Estimates from a network trained on simulations for possibly hypothetical materials (not calculations):

- Sr2In2SiO7 (space group P21), at 300 K: ML-r2SCAN meta-GGA lattice thermal diffusivity 0.68 mm²/s
- ZnInAlSe4 (space group I-4, no. 82), calculated at 300 K: ML-r2SCAN meta-GGA lattice thermal diffusivity 4.3 mm²/s
- Gd2SeS6 (space group P2/c, no. 13), calculated at 300 K: ML-r2SCAN meta-GGA lattice thermal diffusivity 1.19 mm²/s
- KNdTe4 (space group P4/nbm), at 300 K: ML-r²SCAN+rVV10 lattice thermal diffusivity 1.23 mm²/s
- Tl7S10 (space group R3), at 300 K: ML-r²SCAN+rVV10 lattice thermal diffusivity 0.280 mm²/s
- PdP2 (space group P2_1/c, no. 14), calculated at 300 K: ML-r2SCAN meta-GGA lattice thermal diffusivity 19.7 mm²/s
- Mg2FeInO5 (space group Ima2, no. 46), calculated at 300 K: ML-r²SCAN+U lattice thermal diffusivity 5.3 mm²/s
- Ca3AlSb3 (space group Pnma, no. 62), calculated at 300 K: ML-r²SCAN+rVV10 lattice thermal diffusivity 1.37 mm²/s
- NaPrTe2 (space group R-3m, no. 166), calculated at 300 K: ML-r2SCAN meta-GGA lattice thermal diffusivity 1.87 mm²/s
- Sm3NiAlS7 (space group P6_3, no. 173), calculated at 300 K: ML-r2SCAN meta-GGA lattice thermal diffusivity 1.02 mm²/s
- SnF4 (space group P4_2/m, no. 84), calculated at 300 K: ML-r2SCAN meta-GGA lattice thermal diffusivity 1.30 mm²/s
- PuCl3 (space group P1, no. 1), calculated at 300 K: ML-r²SCAN+U+rVV10 lattice thermal diffusivity 0.90 mm²/s
- ErAl3(BO3)4 (space group R32, no. 155), calculated at 300 K: ML-r2SCAN meta-GGA lattice thermal diffusivity 3.50 mm²/s
- KYSiS4 (space group P2_1, no. 4), calculated at 300 K: ML-r2SCAN meta-GGA lattice thermal diffusivity 0.70 mm²/s
- YSbMg2O6 (space group P321, no. 150), calculated at 300 K: ML-r2SCAN meta-GGA lattice thermal diffusivity 2.16 mm²/s
- Sc2TiO5 (space group Pnma, no. 62), calculated at 300 K: ML-r2SCAN meta-GGA lattice thermal diffusivity 1.56 mm²/s
- La2O2(CN2) (space group P-3m1, no. 164), calculated at 300 K: ML-r2SCAN meta-GGA lattice thermal diffusivity 3.54 mm²/s
- CaScZrN3 (space group P2_1/m, no. 11), calculated at 300 K: ML-r2SCAN meta-GGA lattice thermal diffusivity 3.58 mm²/s
- InGa7Bi8O24 (space group Cm, no. 8), calculated at 300 K: ML-r2SCAN meta-GGA lattice thermal diffusivity 0.71 mm²/s
- KAg7Ge2O8 (space group Aem2, no. 39), calculated at 300 K: ML-r2SCAN meta-GGA lattice thermal diffusivity 0.321 mm²/s
- La4FeAsO10 (space group C2/m), at 300 K: ML-r²SCAN+U lattice thermal diffusivity 1.34 mm²/s
- Ge9MoW2Se6S18 (space group P-6m2, no. 187), calculated at 300 K: ML-r²SCAN+rVV10 lattice thermal diffusivity 10.9 mm²/s
- Sr2(CN2)Cl2 (space group C2/m, no. 12), calculated at 300 K: ML-r2SCAN meta-GGA lattice thermal diffusivity 2.87 mm²/s
- Y3MnInSe7 (space group P-1, no. 2), calculated at 300 K: ML-r2SCAN meta-GGA lattice thermal diffusivity 0.55 mm²/s
- KLa2NbO6 (space group C2/m, no. 12), calculated at 300 K: ML-r2SCAN meta-GGA lattice thermal diffusivity 1.77 mm²/s
- Hg2CdS3 (space group P2_1/m, no. 11), calculated at 300 K: ML-r²SCAN+rVV10 lattice thermal diffusivity 0.351 mm²/s
- YScN2 (space group R-3m, no. 166), calculated at 300 K: ML-r2SCAN meta-GGA lattice thermal diffusivity 5.7 mm²/s
- LuYO3 (space group Pna2_1, no. 33), calculated at 300 K: ML-r2SCAN meta-GGA lattice thermal diffusivity 1.25 mm²/s
- Zn2MnTa2S8 (space group C2/c, no. 15), calculated at 300 K: ML-r²SCAN+U lattice thermal diffusivity 1.67 mm²/s
- Ac2SiO5 (space group P2_1/c, no. 14), calculated at 300 K: ML-r2SCAN meta-GGA lattice thermal diffusivity 1.10 mm²/s
- Dy3MgAlSe7 (space group P63), at 300 K: ML-r2SCAN meta-GGA lattice thermal diffusivity 0.67 mm²/s
- TlNbO4 (space group Pnc2, no. 30), calculated at 300 K: ML-r2SCAN meta-GGA lattice thermal diffusivity 1.81 mm²/s